Within ML-r2SCAN, TaPd2Au (Pmmm) is found to have a real part of the dielectric constant at a wavelength of 633 nm of 2.3.
Al9Au4Ca3Ta3Ti4 (No. 187) was studied in ML-r2SCAN, where its real part of the dielectric constant at a wavelength of 633 nm equals 0.2.
Within ML-r2SCAN, YScAsO (P4/nmm) is found to have a real part of the dielectric constant at a wavelength of 633 nm of 6.3.
MoNb14Rh (No. 123) was studied in ML-r2SCAN, where its real part of the dielectric constant at a wavelength of 633 nm equals -8.8.
CoGeW (No. 62) was studied in ML-r2SCAN, where its real part of the dielectric constant at a wavelength of 633 nm equals 8.2.
In4LaMgPd2 (No. 38) was studied in ML-r2SCAN, where its real part of the dielectric constant at a wavelength of 633 nm equals -4.1.
Within ML-r2SCAN, Ga15Zn (No. 187) is found to have a real part of the dielectric constant at a wavelength of 633 nm of -51.0.
NiPdSi (No. 129) was studied in ML-r2SCAN, where its real part of the dielectric constant at a wavelength of 633 nm equals 1.1.
Within ML-r2SCAN, SrNb2Zn9 (I41/amd) is found to have a real part of the dielectric constant at a wavelength of 633 nm of -0.1.
AgLa2Rh3Sn4 (No. 115) was studied in ML-r2SCAN, where its real part of the dielectric constant at a wavelength of 633 nm equals -1.9.
Au2GaMn2Nb2Si (No. 157) was studied in ML-r2SCAN, where its real part of the dielectric constant at a wavelength of 633 nm equals 4.9.
Within ML-r2SCAN, BeInNi2Te (No. 71) is found to have a real part of the dielectric constant at a wavelength of 633 nm of 0.9.
Within ML-r2SCAN, BaCu6Zn6 (No. 71) is found to have a real part of the dielectric constant at a wavelength of 633 nm of -15.9.
Cu2HfMg (No. 123) was studied in ML-r2SCAN, where its real part of the dielectric constant at a wavelength of 633 nm equals -4.0.
AgAl4Bi2Fe2 (No. 8) was studied in ML-r2SCAN, where its real part of the dielectric constant at a wavelength of 633 nm equals 6.1.
Au3Sn (Cmcm) was studied in ML-r2SCAN, where its real part of the dielectric constant at a wavelength of 633 nm equals -17.6.
Within ML-r2SCAN, CoIr4La5Mn2Zn3 (No. 6) is found to have a real part of the dielectric constant at a wavelength of 633 nm of 1.4.
ZrTa6Pb6 (P6/mmm) was studied in ML-r2SCAN, where its real part of the dielectric constant at a wavelength of 633 nm equals 3.4.
Within ML-r2SCAN, Co5CrSb (No. 123) is found to have a real part of the dielectric constant at a wavelength of 633 nm of -9.2.
Within ML-r2SCAN, LaY2Zr (No. 123) is found to have a real part of the dielectric constant at a wavelength of 633 nm of -7.0.
Within ML-r2SCAN, BBi2Ta6 (No. 189) is found to have a real part of the dielectric constant at a wavelength of 633 nm of 4.5.
CaPd4Al3 (R-3m) was studied in ML-r2SCAN, where its real part of the dielectric constant at a wavelength of 633 nm equals -10.4.
InSrZn2 (No. 63) was studied in ML-r2SCAN, where its real part of the dielectric constant at a wavelength of 633 nm equals -4.5.
Within ML-r2SCAN, Au3Ni2Zn4 (No. 12) is found to have a real part of the dielectric constant at a wavelength of 633 nm of -7.9.